A fitted model's guesses for materials that may not exist (not calculations)

When La2NiAlC (P4/mmm) is calculated with ML-r²SCAN, the DOS at EF with SOC is 0.7 per eV per atom. We ran ML-r²SCAN on Be2SiSe4 (Cm) (for T = 300 K) and found that its off-diagonal contribution to lattice thermal conductivity in percent is 1. We ran ML-r²SCAN on Ra3EuRhO6 (R-3c) (for T = 300 K) and found that its c-axis lattice thermal conductivity is 5 W/m-K. When Si3GaBi2 (Pmc21) is calculated with ML-r2SCAN+rVV10, the reflectance at 633 nm is 50 %. We ran ML-r2SCAN+rVV10 on KNaCeCl6 (P-31c) and found that its mh (∥ ab) is 21 m₀. When ScSmCr2O8 (I-4m2) is calculated with ML-r2SCAN+U, the in-plane electron effective mass m*ab is 4 m₀. We ran ML-r2SCAN with spin–orbit coupling on NiPt(BO3)2 (R-3) and found that its linear spin-splitting coefficient of the conduction band is 0.000 eV Å. When rubidium dititanate (Cmce) is calculated with ML-r²SCAN, the mean sound speed is 2.6 km/s.